# Machine-learning estimates

LiScF₄ [P2₁/c] / ML-hybrid DFT (HSE06) / ion-clamped dielectric constant: 2.1
InAlSeS2 [Cmc21] / ML-r2SCAN and r2SCAN+rVV10 / ion-clamped dielectric constant: 5.9
K₃PaGe₂Te₆ [C2/m] / ML-r2SCAN and r2SCAN+rVV10 / ion-clamped dielectric constant: 9
CaYNiF₇ [P2₁] / ML-hybrid DFT (HSE06) / ion-clamped dielectric constant: 2.2
GeTeO4 [P213] / ML-r2SCANh / ion-clamped dielectric constant: 3.4
ordered MgSe₀.₅S₀.₅ [P6₃/mmc] / ML-hybrid DFT (HSE06) / ion-clamped dielectric constant: 5.3
Sc₃Si₂B₃O₁₁ [C222₁] / ML-hybrid DFT (HSE06) / ion-clamped dielectric constant: 3.8
CdZn4O5 [C2/m] / ML-PBE0 / ion-clamped dielectric constant: 4.4
Zn2Ga10SiP2Te13 [I-42d] / ML-DFT (r2SCAN) / electronic part of the relative permittivity at the r²SCAN level: 10
NdZnAsO [R-3m] / ML-DFT (r2SCAN) / ion-clamped dielectric constant: 9
KNa₂AlO₃ [Pnma] / ML-r2SCANh / ion-clamped dielectric constant: 2.5
Rb₄B₉S₉ [P1̄] / ML-r2SCAN and r2SCAN+rVV10 / ion-clamped dielectric constant: 3.4
Mg₆Fe₄Cu₂₀Si₄O₂₉ [C2] / ML-r2SCAN+U and HSE06 / ion-clamped dielectric constant: 4.6
KCrV2S7 [P2/c] / ML-r2SCAN+U and HSE06 / ion-clamped dielectric constant: 8
CaCd2AsP [P3m1] / ML-DFT (r2SCAN) / ion-clamped dielectric constant: 11
BaCaTe₂O₈ [C222₁] / ML-DFT (r2SCAN) / electronic part of the relative permittivity at the r²SCAN level: 3.2
SrLaCaOsO6 [Pc] / ML-r2SCAN and HSE06 / ion-clamped dielectric constant: 4.5
InAl₂P₃ [Imm2] / ML-DFT (r2SCAN) / electronic part of the relative permittivity at the r²SCAN level: 8
Zn₂MnO₄ [I4/mmm] / ML-hybrid DFT (HSE06) / ion-clamped dielectric constant: 5.7
Zn₃InLaS₆ [C2/c] / ML-DFT (r2SCAN) / electronic part of the relative permittivity at the r²SCAN level: 6.1
CaGa₂SnAs₄ [I4̄2m] / ML-HSEsol / ion-clamped dielectric constant: 11
Ag6TaVSe8 [F-43m] / ML-DFT (r2SCAN) / ion-clamped dielectric constant: 5.6
AgCa₂AlS₄ [P1] / ML-DFT (r2SCAN) / electronic part of the relative permittivity at the r²SCAN level: 5.0
Ga₂S₂Se [Cc] / ML-r2SCAN and r2SCAN+rVV10 / ion-clamped dielectric constant: 5.9
Tl₂Cu₂SnTe₄ [Fmm2] / ML-hybrid DFT (HSE06) / ion-clamped dielectric constant: 14
Sr₁₂Si₉Sn₃N₁₆O₈ [C2/c] / ML-hybrid DFT (HSE06) / ion-clamped dielectric constant: 4.3
LiTcO₄ [I4₁/a] / ML-DFT (r2SCAN) / electronic part of the relative permittivity at the r²SCAN level: 3.4
Sr2GeO4 [Cmc21] / ML-r2SCAN0 / ion-clamped dielectric constant: 3.3
ZnSnTeO6 [P321] / ML-DFT (r2SCAN) / electronic part of the relative permittivity at the r²SCAN level: 4.1
Li₂VCd₄Te₇S [P1̄] / ML-hybrid DFT (HSE06) / ion-clamped dielectric constant: 7.5
KDyY₂SiO₇ [Pnma] / ML-DFT (r2SCAN) / electronic part of the relative permittivity at the r²SCAN level: 3.3
C₂₀H₁₅NS [P2₁] / ML-DFT (r2SCAN) / electronic part of the relative permittivity at the r²SCAN level: 3.2